Estimates, from a fitted model

EuAg2SiS4 (space group P3121) has an ML-estimated band gap energy of 2.09 electron-volts.
InBr0.5Cl0.5O has an ML-estimated band gap energy of 4.36 electron-volts.
Tl2Cd0.09Hg2.91Te4 has an ML-estimated band gap energy of 1.26 electron-volts.
TeReSi has an ML-estimated Debye temperature of 287 K.
Pt2Rh has an ML-estimated Debye temperature of 303 K.
IrTi3Ba4S12 has an ML-estimated dielectric constant of 19.
Co2TaGe has an ML-estimated formation enthalpy of -0.43 eV/atom.
CaY2CoO5 has an ML-estimated maximum zone-centre phonon frequency of 670 cm⁻¹.